# Output of a DFT surrogate for materials that may not exist (not simulated directly)

ML-DFT (r2SCAN) run on monoclinic In1 S1 Zr3 (No. 12) finished: resistivity times mean free path along worst axis = 44 ×10⁻¹⁶ Ω m²
ML-DFT (r2SCAN) run on Y9Se3S7 (C2221) finished: resistivity times mean free path along worst axis = 27 ×10⁻¹⁶ Ω m²
ML-DFT (r2SCAN) run on trigonal Bi2 C3 Ga2 Ti6 (No. 164) finished: resistivity times mean free path along worst axis = 86 ×10⁻¹⁶ Ω m²
ML-DFT (r2SCAN) run on trigonal N2 Nb1 Sn2 Zr3 (No. 156) finished: resistivity times mean free path along worst axis = 33 ×10⁻¹⁶ Ω m²
ML-DFT (r2SCAN) run on V3NbN3 (Cmcm) finished: resistivity times mean free path along worst axis = 21 ×10⁻¹⁶ Ω m²
ML-DFT (r2SCAN) run on orthorhombic La2 Mg1 Ru1 (No. 62) finished: resistivity times mean free path along worst axis = 45 ×10⁻¹⁶ Ω m²
ML-DFT (r2SCAN) run on tetragonal Ga2 La1 Sr1 (No. 123) finished: resistivity times mean free path along worst axis = 21 ×10⁻¹⁶ Ω m²
ML-DFT (r2SCAN) run on tetragonal Ag1 Au3 In4 La2 (No. 115) finished: resistivity times mean free path along worst axis = 19 ×10⁻¹⁶ Ω m²
ML-DFT (r2SCAN) run on tetragonal Ag4 In1 Zn4 (No. 139) finished: resistivity times mean free path along worst axis = 11 ×10⁻¹⁶ Ω m²
ML-DFT (r2SCAN) run on Mg3PtSc3Ga2 (P-62m) finished: resistivity times mean free path along worst axis = 34 ×10⁻¹⁶ Ω m²
ML-DFT (r2SCAN) run on Sr5SiPd6 (Immm) finished: resistivity times mean free path along worst axis = 43 ×10⁻¹⁶ Ω m²
ML-DFT (r2SCAN) run on triclinic As4 Fe2 Ga9 Sc6 (No. 1) finished: resistivity times mean free path along worst axis = 76 ×10⁻¹⁶ Ω m²
ML-DFT (r2SCAN) run on orthorhombic Cr2 Ni6 Pd1 (No. 69) finished: resistivity times mean free path along worst axis = 16 ×10⁻¹⁶ Ω m²
ML-DFT (r2SCAN) run on tetragonal Al3 Pd1 Rh2 (No. 123) finished: resistivity times mean free path along worst axis = 15 ×10⁻¹⁶ Ω m²
ML-DFT (r2SCAN) run on hexagonal Cr1 Sb2 Ti6 (No. 189) finished: resistivity times mean free path along worst axis = 50 ×10⁻¹⁶ Ω m²
ML-DFT (r2SCAN) run on orthorhombic Au3 Ru1 Sr2 (No. 69) finished: resistivity times mean free path along worst axis = 66 ×10⁻¹⁶ Ω m²